Estimates for ideal, clean interfaces

[estimated r2SCAN+rVV10] RbTmO2(0001) [R-3m]/CaMg2As2(0001) [P-3m1] interface: W_sep = 0.26 J/m2
[estimated r2SCAN+rVV10] P63/mmc PdTe(0001) on Im-3m Na(110): W_sep = 1.27 J/m2
[estimated r2SCAN+rVV10] F-43m YPtSb(100) on Fm-3m MgO(100): W_sep = 0.66 J/m2
[estimated r2SCAN+rVV10] La(0001) [P6_3/mmc]/Zr(0001) [P6_3/mmc] interface: W_sep = 2.53 J/m2
[estimated r2SCAN+rVV10] P4/mmm TiAl(101) on I-42m Cu2ZnGeSe4(103) (remark: this method failed a lab check: work of separation): W_sep = 2.16 J/m2
[estimated r2SCAN+rVV10] R-3c Ti2O3(11-20) on P63/mmc Pm(0001): W_sep = 2.3 J/m2
[estimated r2SCAN+rVV10] Pt(110) [Fm-3m]/Ag(110) [Fm-3m] interface: W_sep = 3.81 J/m2
[estimated r2SCAN+rVV10] LaPt2(111) [Fd-3m]/NbB2(11-20) [P6/mmm] interface: W_sep = 3.32 J/m2
[estimated r2SCAN+rVV10] SrMg2As2(10-11) [P-3m1]/SrZnF4(101) [I4_1/a] interface: W_sep = 1.07 J/m2
[estimated r2SCAN+rVV10] Fd-3m HfW2(111) on Pm-3m PdCu3(110): W_sep = 4.55 J/m2
[estimated r2SCAN+rVV10] Ag2O3(010) [Fdd2]/CuI(110) [F-43m] interface: W_sep = 1.34 J/m2
[estimated r2SCAN+rVV10] C-terminated ζ-Fe2N-structured W2C(110)/Al(001) interface (remark: this method has passed no lab check, and failed one on pairs that react): W_sep = 2.68 J/m2
[estimated r2SCAN+rVV10] Ta2N(10-10) [P-31m]/Li(110) [Im-3m] interface: W_sep = 2.46 J/m2
[estimated r2SCAN+rVV10] MgB2(10-11) [P6/mmm]/RbLaSe2(10-14) [R-3m] interface (remark: this method failed a lab check: work of separation): W_sep = 0.88 J/m2
[estimated r2SCAN+rVV10] Si-terminated FeSi-structured CoSi(111)/Ir(001) interface (remark: this method has passed no lab check, and failed one on pairs that react): W_sep = 5.02 J/m2
[estimated r2SCAN+rVV10] P63/mmc Ti2AlN(0001) on P63/mmc MnTe(10-10) (remark: this method failed a lab check: work of separation): W_sep = 2.29 J/m2
[estimated r2SCAN+rVV10] Pm-3m TbMg(100) on Pnma YScO3(100) (remark: this method failed a lab check: work of separation): W_sep = 1.86 J/m2
[estimated r2SCAN+rVV10] WSi2(001) [I4/mmm]/RbN3(001) [I4/mcm] interface (remark: this method failed a lab check: work of separation): W_sep = 1.01 J/m2
[estimated r2SCAN+rVV10] tugarinovite-structured MoO2(−101)/Be(0001) interface (remark: this method has passed no lab check, and failed one on pairs that react): W_sep = 2.79 J/m2
[estimated r2SCAN+rVV10] Si3N4(10−10) (β-silicon nitride type)/CoAl(110) interface (remark: this method failed its lab check): W_sep = 2.11 J/m2
[estimated r2SCAN+rVV10] Fm-3m Ir2P(100) on Im-3m W(111): W_sep = 5.94 J/m2
[estimated r2SCAN+rVV10] BN(0001) [P6_3/mmc]/CuI(111)A [F-43m] interface: W_sep = 0.25 J/m2
[estimated r2SCAN+rVV10] PdGa(110) [P2_13]/Ir3Ge7(110) [Im-3m] interface: W_sep = 2.45 J/m2
[estimated r2SCAN+rVV10] scheelite-structured CaMoO4(112)/Ca(001) interface (remark: this method failed a lab check: a work of adhesion's change between two substrates): W_sep = 1.59 J/m2
[estimated r2SCAN+rVV10] SrCN2(01-12) [R-3m]/K2O(110) [Fm-3m] interface: W_sep = 0.65 J/m2
[estimated r2SCAN+rVV10] BaSrTi2O6(110) [I4mm] [perovskite (100)]/NdOBr(001) [P4/nmm] interface: W_sep = 0.46 J/m2
[estimated r2SCAN+rVV10] AuSn(0001) [P6_3/mmc]/NiSb(10-11) [P6_3/mmc] interface: W_sep = 2.14 J/m2
[estimated r2SCAN+rVV10] P6/mmm ThIr5(10-10) on P63/mmc Li3P(0001) (remark: this method failed a lab check: work of separation): W_sep = 1.75 J/m2
[estimated r2SCAN+rVV10] NbPd3(112) [I4/mmm]/GaSe(0001) [P6_3/mmc] interface (remark: this method failed a lab check: work of separation): W_sep = 0.97 J/m2
[estimated r2SCAN+rVV10] Pm-3m LuPd(100) on C2221 Y3TaO7(010) (remark: this method failed a lab check: work of separation): W_sep = 1.49 J/m2
[estimated r2SCAN+rVV10] PbS(100) [Fm-3m]/SrHfO3(010) [Pnma] interface: W_sep = 1.36 J/m2
[estimated r2SCAN+rVV10] CdSe(110) [F-43m]/RbCl(100) [Fm-3m] interface: W_sep = 0.22 J/m2